Learned estimates of DFT results for known or invented materials (not simulated directly).

According to ML-r²SCAN+rVV10 with HSE06 band edges, an orthorhombic Sr$_2$Ta$_2$O$_7$(010)/rhombohedral Bi$_2$GeTe$_4$(0001) stack has a barrier height for holes going from Sr$_2$Ta$_2$O$_7$ to Bi$_2$GeTe$_4$ of -2.29 eV.